Please note that all values here are machine-learned estimates of the indicated method's results, not actual calculations or measurements. Some random noise has been added.

Property: relaxed interfacial work of separation; system: an overlayer of Cu(001) on ζ-Fe2N-type W2C(111) with S at a coverage of 0.62 ML at the buried interface (remark: this method has passed no lab check, and failed one on pairs that react); ML-predicted r2SCAN+rVV10 value: 1.6 J/m2.
ML-predicted r2SCAN+rVV10 puts the film-substrate work of separation (including relaxation, with the impurity remaining on the surface where it is more stable) for Ag(111) in contact with TaN(10-11) (ε-TaN structure) across an interface containing B at a dose of 1.0e15 cm^-2 (remark: this method has passed no lab check, and failed one on pairs that react) at about 1.45 J/m².
Within ML-predicted r2SCAN, the relaxed work of separation (impurity left on the energetically preferred surface) for the Pd(111)/polar orthorhombic hafnia-type HfO2(210) interface with F at 0.94 monolayer coverage (remark: not checked against measurements) comes to 1.0 J/m2.
This section concerns the Ga(010)/4H-type SiC(11-20) interface after the addition of H at a dose of 1.3e15 cm^-2 (remark: not checked against measurements), whose interfacial work of separation in ML-predicted r2SCAN is 0.7 J/m².
Our ML-predicted r2SCAN estimate of the relaxed separation work for W(110) in contact with anti-rutile-type Ti2N(111) across an interface containing O impurities at 5.2e14 cm⁻² (remark: not checked against measurements) is 1.39 J/m2.
